Estimated by a model fitted to DFT

With ML-r²SCAN+rVV10, we obtain for hexagonal Ti<sub>3</sub>Se<sub>4</sub>(10-10) deposited on monoclinic HgCdO<sub>2</sub>(11-1) (remark: this method failed a lab check: work of separation) an ideal work of separation (W<sub>sep</sub>) of 1.62 J/m2.
Calculations on hexagonal TaS<sub>2</sub>(0001) deposited on trigonal ThCu<sub>2</sub>P<sub>2</sub>(0001) with ML-r²SCAN+rVV10 (remark: this method failed a lab check: work of separation) yield an ideal work of separation (W<sub>sep</sub>) of 0.79 J/m2.
With ML-r²SCAN+rVV10, we obtain for hexagonal FeSn(10-10) deposited on cubic Mo(110) an ideal work of separation (W<sub>sep</sub>) of 3.12 J/m2.
With ML-r²SCAN+rVV10, we obtain for R-3 Pd20Te7(11-20) on P-6m2 ZrTe(11-20) an ideal work of separation (W<sub>sep</sub>) of 2.12 J/m2.
With ML-r²SCAN+rVV10, we obtain for a film of Zn(0001) on MoN-ended MoN(11−20) (δ-MoN structure) (remark: this method has passed no lab check, and failed one on pairs that react) a separation work of 2.08 J/m2.
Calculations on Pm-3m ScPt3(100) on P4/nmm BaZrN2(001) with ML-r²SCAN+rVV10 (remark: this method failed a lab check: work of separation) yield an ideal work of separation (W<sub>sep</sub>) of 2.11 J/m2.
Calculations on Fm-3m DyH2(110) on P-62m Pt2Ge(10-10) with ML-r²SCAN+rVV10 yield an ideal work of separation (W<sub>sep</sub>) of 2.6 J/m2.
With ML-r²SCAN+rVV10, we obtain for orthorhombic ZrSi<sub>2</sub>(001) deposited on orthorhombic Li<sub>2</sub>PdO<sub>2</sub>(001) (remark: this method failed a lab check: work of separation) an ideal work of separation (W<sub>sep</sub>) of 0.97 J/m2.